Q: What does ML-r²SCAN+rVV10 with HSE06 band edges give for the SnO2(100)/Bi2Al4O9(100) heterointerface?
A: The Ev(SnO2) - Ev(Bi2Al4O9) is -2.42 eV.